A fitted model's guesses for materials that may not exist (not first-principles results):

[ML-HSE06] PbReO4F [P-1]: estimated band gap = 4.5 eV
[ML-r2SCAN+rVV10] KAmTe2 [R-3m]: formation energy = -1.4 eV per atom
[ML-r²SCAN] V3Zn gate electrode on amorphous HfO2, with 4.5 O/nm² at the interface (remark: a learned potential made the glass; this method failed a lab check): effective work function = 4.1 eV
[ML-HSE06] NaBaNdWO6 [F-43m], (111) facet, from the bulk band edges (remark: 4f levels left out): ionization energy = 4.8 eV
[ML-r²SCAN] Ni3Mo2N4 [Pc]: estimated band gap = 0.0 eV
[ML-RPBE] Ti2V4Al3 [C2/m], (001) facet: adsorption energy of S by RPBE = -2.8 eV
[ML-r2SCAN+rVV10 with HSE06 band edges] BaAs2 [Pc], P substitutional on As, at the chemical potential limit most favorable to the defect (remark: further charges may be stable): formation energy with Fermi level in mid gap = 0.1 eV
[ML-r2SCAN+rVV10 with HSE06 band edges] tetragonal Mo2B(001) deposited on orthorhombic BaZnOS(010) (remark: this method failed a lab check): electron barrier = 0.6 eV
[ML-r2SCAN+rVV10] amorphous Si61Al25Ba14 oxide (remark: a learned potential made the glass): formation energy = -3.1 eV/atom
[ML-r2SCAN+rVV10] NbN(001)/W(110) interface (remark: this method failed a lab check): work of separation = 3.5 J/m²
[an ML model of a dielectric-dependent hybrid with spin–orbit coupling] PbGe0.5Ti0.5O3/BiSc0.75Ga0.25O3 heterostructure on BiAlO3(001) (remark: this method failed a lab check): electron barrier from the first layer into the second = 0.4 eV
[ML-r²SCAN] BaZr5Sn5Sb [P21/m], (10-2) facet: work function = 3.7 eV